A fitted model's guesses for known or invented materials (not first-principles results).

Mg2SeS (space group I-42d) was studied in ML-r2SCAN+rVV10 and r2SCAN, where its effective e33 along the optimum direction equals 0.32 C/m².
Within ML-r2SCAN, As4BeSn2Zn (space group I-42m, No. 121) is found to have an effective e33 along the optimum direction of 0.06 C/m².